# Neural-network predictions for materials that may not exist (not simulated directly)

We ran ML-r2SCAN+rVV10 on Au<sub>4</sub>Bi<sub>2</sub>Y in I4/mmm and found that its plasma frequency ω<sub>p</sub> is 4.95 eV. When the PbHfO<sub>3</sub>–SrGeO<sub>3</sub> heterointerface (substrate: LaInO<sub>3</sub>(001)) is calculated with an ML model of a dielectric-dependent hybrid + spin-orbit coupling (remark: this method failed a lab check), the electron barrier from PbHfO<sub>3</sub> into SrGeO<sub>3</sub> is -2.12 eV. We ran ML-HSE06 + spin-orbit coupling on the InAlAs (87.5% In)–In<sub>0.125</sub>Al<sub>0.8125</sub>Ga<sub>0.0625</sub>As<sub>0.6875</sub>Sb<sub>0.3125</sub> heterointerface (substrate: InP(001)) (remark: this method failed a lab check) and found that its hole barrier from In<sub>0.875</sub>Al<sub>0.125</sub>As into In<sub>0.125</sub>Al<sub>0.8125</sub>Ga<sub>0.0625</sub>As<sub>0.6875</sub>Sb<sub>0.3125</sub> is 0.09 eV. We ran ML-HSE06 + spin-orbit coupling on Al0.8125Ga0.1875N/In0.3125Al0.1875Ga0.5N on ZnO(0001) (remark: this method failed a lab check) and found that its electron barrier from Al<sub>0.8125</sub>Ga<sub>0.1875</sub>N into In<sub>0.3125</sub>Al<sub>0.1875</sub>Ga<sub>0.5</sub>N is -1.47 eV. We ran ML-r2SCAN+rVV10 on Ag<sub>31</sub>Ge<sub>17</sub>Sb<sub>52</sub> glass (at.%) (remark: a learned potential made the glass) and found that its density ρ is 7.12 g/cm³. We ran ML-r2SCAN with HSE06 band edges on a chlorine atom occupying an oxygen lattice site (Cl<sub>O</sub>) in Si<sub>5</sub>O(PO<sub>4</sub>)<sub>6</sub> (silicon oxide phosphate) in R-3 (in the growth that favours it most) (remark: further charges may be stable) and found that its formation energy with the Fermi level at midgap is 2.27 eV. When AsCu<sub>2</sub>S<sub>3</sub> in Cmc2<sub>1</sub> is calculated with ML-DFT-r2SCAN, the shear modulus is 18.4 GPa. When Al<sub>5</sub>Zn in I4/mcm is calculated with ML-DFT-r2SCAN, the formation enthalpy is 0.06 eV atom⁻¹.